These calculated values have been blurred a little, so none is exact

Task: estimate the approximate HSE06 result for Ge on Al's site next to Si on Al's site in alpha-Al2O3 in R-3c.
Answer: ε(0/-2) − E_V 7 eV

Task: estimate the approximate HSE06 result for La substituting for Hf paired with Ta on the Hf site in polar orthorhombic HfO2.
Answer: transition level above valence band (0/-1) 4.64 eV